These calculated values have been blurred a little, so none is exact

GaAs (gallium arsenide), Si_Ga-v_As pair; approximate hybrid DFT (HSE06) (remark: Si_Ga–v_As can rearrange into a lower defect; v_As can rearrange into a lower defect); binding energy (positive if they attract) (Si_Ga(+1) + v_As(+1) → Si_Ga–v_As(+2)) -0.38 eV
4H-SiC (space group #186), O_C-Ti_Si pair; approximate hybrid DFT (HSE06); transition level above valence band (+1/0) 1.9 eV
trigonal La2O3 (lanthanum oxide) (space group #164), migration of the Ca interstitial, hexagonal, 2+ charge state; approximate DFT (r2SCAN); migration barrier (within the (0 0 1) plane) 1.87 eV
ZnSe (zinc selenide), H_i-H_i pair; approximate hybrid DFT (HSE06); binding energy (positive if they attract) (H_i(-1) + H_i(+1) → H_i–H_i(0)) 2.52 eV
monoclinic HfZrO4 (hafnium zirconium oxide) (space group #7), Sc_Hf-Ta_Hf pair, compositionally ordered alloy; approximate hybrid DFT (HSE06) (remark: some electrons of Sc_Hf–Ta_Hf(-4) may be the host's own; some electrons of Sc_Hf–Ta_Hf(-5) may be the host's own); transition level above valence band (-4/-5) 5.6 eV
monoclinic ZrO2, C_O-Y_Zr pair; approximate hybrid DFT (HSE06); transition level above valence band (+3/+2) 3.34 eV
wurtzite GaN (space group P63mc), Fe on Ga's site next to In on Ga's site; approximate hybrid DFT (HSE06); binding energy (positive if they attract) (Fe_Ga(-1) + In_Ga(0) → Fe_Ga–In_Ga(-1)) -0.48 eV
zinc-blende CdTe (space group F-43m), I on Te's site next to a vacancy of Cd; approximate hybrid DFT (HSE06); binding energy (positive if they attract) (Fermi level at the valence band's top) 0.41 eV
Ag, vacancy-mediated vanadium diffusion on the Ag sublattice; approximate DFT (r2SCAN); migration barrier (in all three dimensions) 0.72 eV
2H-WSe2 (space group P63/mmc), N on Se's site next to Nb on W's site; approximate hybrid DFT (HSE06); binding energy (positive if they attract) (Fermi level at the conduction band's bottom) -0.45 eV
orthorhombic HfO2 (hafnium oxide) (space group #29), migration of the Al interstitial, polar orthorhombic, 3+ charge state; approximate hybrid DFT (HSE06) (remark: 1 of the search's elastic bands or relaxations gave no result, which could hide a lower path); migration barrier (along [0 0 1]) 2.28 eV
orthorhombic YF3 (yttrium fluoride) (space group #62), migration of the Mg interstitial, orthorhombic, 2+ charge state; approximate hybrid DFT (HSE06); migration barrier (along [0 1 0]) 1.22 eV